formula & theory & remark & ΔE$_f$ [eV atom⁻¹] \\
\hline
a-Hf$_{0.83}$Y$_{0.17}$O$_{0.822}$N$_{0.729}$ & ML-r2SCAN+rVV10 & a learned potential made the glass & -2.78 \\
amorphous Te78Hf22 oxide & ML-r2SCAN+rVV10 & a learned potential made the glass & -1.66 \\
a-(HfO$_2$)$_{0.804}$(Nb$_2$O$_5$)$_{0.117}$(SiO$_2$)$_{0.078}$ & ML-r2SCAN+rVV10 & a learned potential made the glass & -3.48 \\
Ni$_{77}$Si$_{23}$ amorphous alloy & ML-DFT-r2SCAN & a learned potential made the glass & -0.28 \\